Machine-learning estimates, not calculations

{"formula": "Nb5B6 (010) deposited on AlN (11-20)", "xc": "estimated r²SCAN+rVV10", "remark": "this method failed a lab check: work of separation", "ideal work of separation [J/m²]": 2.63}
{"formula": "CrB4 (001) deposited on Pd (111)", "xc": "estimated r²SCAN+rVV10", "ideal work of separation [J/m²]": 4.49}
{"formula": "K2PtCl4 (201) deposited on SrMg2As2 (10-11)", "xc": "estimated r²SCAN+rVV10", "ideal work of separation [J/m²]": 0.29}
{"formula": "Pm-3m KMgF3(110) on P-4m2 Si3Ge(112) [diamond structure (110)]", "xc": "estimated r²SCAN+rVV10", "ideal work of separation [J/m²]": 0.94}
{"formula": "SrPd5 (11-21) deposited on BeF2 (10-10)", "xc": "estimated r²SCAN+rVV10", "remark": "this method failed a lab check: work of separation", "ideal work of separation [J/m²]": 0.8}
{"formula": "Pm-3m NbIr3(111) on Pm-3m ScAl3(100)", "xc": "estimated r²SCAN+rVV10", "ideal work of separation [J/m²]": 4.7}
{"formula": "Cr2AlC (10-10) deposited on PdAs2 (110)", "xc": "estimated r²SCAN+rVV10", "ideal work of separation [J/m²]": 1.75}
{"formula": "I-42d AgAlTe2(110) on I-42d CdSnAs2(110)", "xc": "estimated r²SCAN+rVV10", "ideal work of separation [J/m²]": 1.05}
{"formula": "Ta4AlC3 (0001) deposited on InSb (110)", "xc": "estimated r²SCAN+rVV10", "remark": "this method failed a lab check: work of separation", "ideal work of separation [J/m²]": 2.3}
{"formula": "Cd (0001)–diamond-type C (110) interface", "xc": "estimated r²SCAN+rVV10", "remark": "this method failed its lab check", "ideal work of separation [J/m²]": 1.56}
{"formula": "P42/mnm IrO2(110) on P-3m1 Ta2C(0001)", "xc": "estimated r²SCAN+rVV10", "ideal work of separation [J/m²]": 5.02}
{"formula": "LuS (100) deposited on TiGa3 (001)", "xc": "estimated r²SCAN+rVV10", "ideal work of separation [J/m²]": 2.48}
{"formula": "CuSe2 (010) deposited on Sr2NI (10-14)", "xc": "estimated r²SCAN+rVV10", "remark": "this method failed a lab check: work of separation", "ideal work of separation [J/m²]": 0.87}
{"formula": "LuMg (110) deposited on Mg (10-11)", "xc": "estimated r²SCAN+rVV10", "ideal work of separation [J/m²]": 1.92}
{"formula": "PrHg (110) deposited on LaSeF (10-10)", "xc": "estimated r²SCAN+rVV10", "remark": "this method failed a lab check: work of separation", "ideal work of separation [J/m²]": 0.97}
{"formula": "CaI2 (0001) deposited on K3OI (100)", "xc": "estimated r²SCAN+rVV10", "ideal work of separation [J/m²]": 0.26}
{"formula": "Im-3m K(110) on Cmcm BaPd(010)", "xc": "estimated r²SCAN+rVV10", "ideal work of separation [J/m²]": 0.39}
{"formula": "Sr(111) on MgF2(100) (rutile structure)", "xc": "estimated r²SCAN+rVV10", "remark": "this method failed a lab check: a work of adhesion's change between two substrates", "ideal work of separation [J/m²]": 0.43}
{"formula": "Ta2Ni (211) deposited on Ni3C (11-23)", "xc": "estimated r²SCAN+rVV10", "ideal work of separation [J/m²]": 5.86}
{"formula": "ZrGe2 (010) deposited on NiSi (011)", "xc": "estimated r²SCAN+rVV10", "ideal work of separation [J/m²]": 2.72}
{"formula": "Ni2In3 (10-10) deposited on MgGeP2 (101)", "xc": "estimated r²SCAN+rVV10", "remark": "this method failed a lab check: work of separation", "ideal work of separation [J/m²]": 1.95}
{"formula": "Pm-3m K3OI(110) on Pbcm PbO(100)", "xc": "estimated r²SCAN+rVV10", "ideal work of separation [J/m²]": 0.25}
{"formula": "Fm-3m Ag(110) on P6/mmm YGa2(10-11)", "xc": "estimated r²SCAN+rVV10", "ideal work of separation [J/m²]": 2.12}
{"formula": "WC (10-10) deposited on NiSb (10-11)", "xc": "estimated r²SCAN+rVV10", "ideal work of separation [J/m²]": 3.31}